V(Ga) migration in Sc2CoGaC in P4/mmm, #123 (path: the easiest) was studied in ML-r2SCAN on a learned potential's paths, where its migration energy barrier equals 1.80 eV. Within ML-r2SCAN+rVV10, Cs2Gd3Er3Se10 in C2/c, #15 is found to have an effective mass of holes of 0.95 m0. Within ML-r2SCAN+rVV10, Cs4In3AlSi2As8 in P2_12_12, #18 is found to have a compression modulus of 31.9 GPa. Within ML-r²SCAN, LaAl3C3 in P6_3/mmc, #194 (remark: without LO-TO splitting) is found to have a highest Γ-point phonon frequency of 793 cm⁻¹.